Estimates, from a fitted model

For each compound: ML-estimated formation enthalpy [eV/atom]; ML-estimated θ_D [K]; ML-estimated volume per atom [Å³]; ML-estimated total thermal conductivity [W/mK]
In4Ce5 | -0.56, 180, 30.0, 1.2
Al38Sr9 | -0.23, 320, 22.3, 29
HgRb | -0.24, 86, 41.9, 3.7
Pnma Zn3Gd | -0.37, 270, 18.91, 17
Pd0.98Ir0.02Ga5 | -0.28, 300, 17.17, 31
Y3N2 | -1.58, 410, 18.02, 25
Cmce Mn2SnF6 | -2.72, 300, 14.33, 1.7
Nb2Y3Cl19 | -1.96, 180, 27.6, 1.0
PtV2O7 | -1.76, 350, 12.94, 7.6
Cs2Cd3Se4 | -1.00, 150, 31.8, 0.65
PbRhSr | -0.47, 180, 24.9, 14
Ga2MgCa2As6O21 | -2.00, 440, 12.53, 3.1
Zn2Si | -0.06, 410, 17.36, 9
CuNa2Sb2O7 | -1.66, 400, 12.63, 3.8
Hf3K2Ge5O17 | -2.62, 390, 14.65, 3.0
potassium triborate (KB3O5) | -2.66, 450, 11.81, 3.9
SnBr5 | -0.67, 110, 37.5, 0.72
PtZn2BaNF7 | -2.29, 270, 13.86, 1.0
FeHF | -1.31, 430, 9.39, 5.2
AgRbO2Br2 | -0.77, 140, 24.8, 0.57
Pnnm Ge2Os | -0.11, 400, 15.59, 7.6
Nb4Cd3O12 | -2.44, 410, 12.54, 2.1
MoHgFe2Sm2O10 | -2.34, 350, 13.20, 1.5
Ag0.092Cu0.828Co2.07S4 | -0.50, 350, 15.31, 5.1
TlFe2Te2 | -0.15, 160, 23.6, 2.0
AlCr3 | -0.15, 580, 12.56, 17
Y3Si11 | -0.34, 470, 18.12, 20
Dy5Sb3 | -1.11, 220, 27.2, 5.8
PdFeMn2 | -0.18, 350, 14.03, 26
GaF4 | -2.45, 410, 11.84, 6.7
HoKCl4 | -2.51, 180, 29.2, 1.2
Ca2SF10 | -3.06, 280, 13.99, 1.6